Estimated by a model fitted to DFT

{"compound": "Fm-3m Au(111)/R-3 CrBr₃(0001) interface", "method": "ML-r²SCAN+rVV10", "remark": "this method failed a lab check: work of separation", "work of separation per unit area [J/m2]": 0.42}
{"compound": "Im-3m Li(110)/R-3m LiCoO₂(0001) interface", "method": "ML-r²SCAN+rVV10", "remark": "this method failed a lab check: work of separation", "work of separation per unit area [J/m2]": 1.62}
{"compound": "I4/mmm NbPd₃(112)/R-3m B₁₃C₂(0001) interface", "method": "ML-r²SCAN+rVV10", "work of separation per unit area [J/m2]": 4.04}
{"compound": "Fdd2 Au₂O₃(010)/Pnma GeSe(100) interface", "method": "ML-r²SCAN+rVV10", "work of separation per unit area [J/m2]": 1.74}
{"compound": "I4/mmm MoSi₂(110)/F-43m ZnSe(111)A interface", "method": "ML-r²SCAN+rVV10", "remark": "this method failed a lab check: work of separation", "work of separation per unit area [J/m2]": 1.09}
{"compound": "Fm-3m Ag(111)/Cmcm ZrSi(010) interface", "method": "ML-r²SCAN+rVV10", "work of separation per unit area [J/m2]": 2.09}
{"compound": "R-3 BaSnF6(01-12) on Fm-3m BaTe(100)", "method": "ML-r²SCAN+rVV10", "work of separation per unit area [J/m2]": 0.42}
{"compound": "Fm-3m TiN(100)/R-3m KBiS₂(10-14) interface", "method": "ML-r²SCAN+rVV10", "remark": "this method failed a lab check: work of separation", "work of separation per unit area [J/m2]": 0.94}
{"compound": "I41/amd ThCl4(001) on Fm-3m SrO(100)", "method": "ML-r²SCAN+rVV10", "work of separation per unit area [J/m2]": 0.77}
{"compound": "P6/mmm MgB₂(10-11)/Fd-3m C(111) interface", "method": "ML-r²SCAN+rVV10", "remark": "this method failed a lab check: work of separation", "work of separation per unit area [J/m2]": 4.41}
{"compound": "P63/mmc Ti2GaN(0001) on P63/mmc WS2(0001)", "method": "ML-r²SCAN+rVV10", "remark": "this method failed a lab check: work of separation", "work of separation per unit area [J/m2]": 1.77}
{"compound": "Fm-3m Cu(100)/I4/m Zr₅Te₄(110) interface", "method": "ML-r²SCAN+rVV10", "work of separation per unit area [J/m2]": 1.67}
{"compound": "Pnma YScO₃(001)/P6₃/mmc CuScO₂(11-20) interface", "method": "ML-r²SCAN+rVV10", "work of separation per unit area [J/m2]": 1.73}
{"compound": "P-6m2 InSe(0001)/P-3m1 La₂O₃(0001) interface", "method": "ML-r²SCAN+rVV10", "work of separation per unit area [J/m2]": 0.38}
{"compound": "Fm-3m Rh(100)/Pm-3m YZn(111) interface", "method": "ML-r²SCAN+rVV10", "work of separation per unit area [J/m2]": 4.37}
{"compound": "I4/mmm NbPd₃(101)/I4₁/amd Sn(100) interface", "method": "ML-r²SCAN+rVV10", "work of separation per unit area [J/m2]": 2.94}
{"compound": "Pnma Li₃PO₄(100)/Pnnm RuSb₂(010) interface", "method": "ML-r²SCAN+rVV10", "work of separation per unit area [J/m2]": 0.34}
{"compound": "I4/mcm CuAl2(110) on Cmcm BaPd(010)", "method": "ML-r²SCAN+rVV10", "work of separation per unit area [J/m2]": 1.54}
{"compound": "Fd-3m YRh₂(100)/P4/nmm LaOCl(001) interface", "method": "ML-r²SCAN+rVV10", "remark": "this method failed a lab check: work of separation", "work of separation per unit area [J/m2]": 0.67}
{"compound": "C2/m NbAs₂(001)/P-31c Ti₆O(10-10) interface", "method": "ML-r²SCAN+rVV10", "work of separation per unit area [J/m2]": 4.45}
{"compound": "Pm-3n Nb₃Au(110)/R-3m LiPb(11-20) interface", "method": "ML-r²SCAN+rVV10", "work of separation per unit area [J/m2]": 2.39}
{"compound": "Amm2 KNbO₃(100)/F-43m InP(100) interface", "method": "ML-r²SCAN+rVV10", "work of separation per unit area [J/m2]": 0.71}
{"compound": "Fd-3m PrMg₂(110)/R-3m CuGaO₂(01-12) interface", "method": "ML-r²SCAN+rVV10", "remark": "this method failed a lab check: work of separation", "work of separation per unit area [J/m2]": 2}
{"compound": "Fm-3m Co2FeAl(110) on Pnnm RuAs2(001)", "method": "ML-r²SCAN+rVV10", "remark": "this method failed a lab check: work of separation", "work of separation per unit area [J/m2]": 3.36}